Estimates, from a fitted model

# ML-estimated lattice thermal conductivity [W m⁻¹ K⁻¹]
Na0.9Fe0.2Ru0.8As: 3.4
Cr5B2N: 21
P21/m Ag3SnP5.6Hf1.4: 1.9
K2Pd3Sc3: 2.5
K3Bi3P4Se16: 0.44
La3S3.9Se0.1: 2.0
YIn4Au3: 1.6
CuIn0.85Al0.15Te2: 3.7
Ge0.7Sb2Te0.3Ru: 2.1
C0.6Ge0.41O: 4.6
Cd4Cu7La: 1.6
HfCd2P2: 2.8
CaCu2As2: 2.0
Pa-3 Au0.99Ir0.01Ti2: 6.8
TaZnGe: 4.0
RbP2Ru2: 6.2
EuHg2Sb2: 0.9
P2O: 12
P-3m1 GeBi3TmTe7: 0.54
BaZn0.7Cd1.3As2: 2.1
CsCaAs: 1.3
CoV2S4: 7.4